Rough figures, taken from calculations and perturbed at random.

Going by approximate HSE06 with spin–orbit coupling, the ΦBn shift for phosphorus incorporated in the film on the silicon site surrounded by 3 titanium and 2 silicon atoms (site 1) in sample 7 of silicon contacted with amorphous Ti0.50Si0.50 should be 0.01 eV.
The approximate r2SCAN+rVV10 with HSE06 band edges number for the VBO (BaSe relative to Li2CeN2) of the barium selenide (100)/Li2CeN2 (10-11) heterojunction is about -0.82 eV.
We report the approximate r²SCAN minimum computed energy of the pair at 4.71 Å relative to the pair at its shortest separation (total charge -2) for Be on Al's site next to C on As's site in zinc-blende AlAs (F-43m) as about -0.3 eV.
For the GB segregation energy at the energetically preferred site for Pd dissolved in Ti at 600 K, the approximate r²SCAN value is about -0.38 eV.
Using approximate r²SCAN, we find that the interface segregation energy E_seg with respect to bulk Si for Se in place of Ge or Si at the interface of Ge on Si(111) (1.95×10¹⁴ per cm²) is 0.0 eV.
Method: approximate r2SCAN (Ansatz, unrelaxed); property: segregation energy relative to the bulk; structure: the S-for-Si substitution in layer 3 of a-Ti0.33(Si,Ge)0.67/Si0.5Ge0.5 interface sample 4 (site 2, NN: 1 Ge + 3 Si); value: about -0.80 eV.
